Ir(111) on BP(110) (zinc blende structure) / ML-r2SCAN+rVV10 (remark: this method failed a lab check) / work of adhesion (capped at twice the metal surface energy): 3.29 J m⁻²